Surrogate-model predictions

estimated r2SCAN+rVV10 predicts that a cubic Ni(111)/cubic TiIr$_3$(110) stack has a work of separation of 4.4 J/m².
estimated r2SCAN+rVV10 predicts that Fm-3m RbCl(100) on P21/c La2SiO5(100) has a work of separation of 0.57 J/m².
estimated r2SCAN+rVV10 predicts that a cubic VRh$_3$(110)/orthorhombic AlGaN$_2$(100) [wurtzite (11-20)] stack (remark: this method failed a lab check: work of separation) has a work of separation of 2.73 J/m².
estimated r2SCAN+rVV10 gives the interface between Ir(111) and Si-terminated La$_2$SiO$_5$(010) (X1 oxyorthosilicate type) (remark: this method failed a lab check: a work of adhesion's change between two substrates) a work of separation of 1.07 J/m².
estimated r2SCAN+rVV10 predicts that a hexagonal NbN(10-10)/orthorhombic Sr$_2$PdO$_3$(001) stack (remark: this method failed a lab check: work of separation) has a work of separation of 0.78 J/m².
estimated r2SCAN+rVV10 gives a tetragonal Zr$_2$Ni(110)/rhombohedral PtTe(0001) stack a work of separation of 2.4 J/m².
estimated r2SCAN+rVV10 predicts that Fd-3m MgSc2S4(110) on F-43m TiPtSn(110) has a work of separation of 1.26 J/m².
estimated r2SCAN+rVV10 gives an orthorhombic Ag$_3$Sn(001)/hexagonal Ru(10-11) stack a work of separation of 3.3 J/m².
estimated r2SCAN+rVV10 gives a cubic Sr$_3$SnO(110)/cubic TiN(100) stack a work of separation of 0.61 J/m².
estimated r2SCAN+rVV10 gives P63/mmc CuS(0001) on P3121 AlPO4(0001) (remark: this method failed a lab check: work of separation) a work of separation of 0.73 J/m².
estimated r2SCAN+rVV10 predicts that a cubic HoS(100)/cubic NdCd(111) stack has a work of separation of 1.37 J/m².
estimated r2SCAN+rVV10 predicts that a cubic PrHg(111)/cubic NbRh$_3$(100) stack has a work of separation of 3.33 J/m².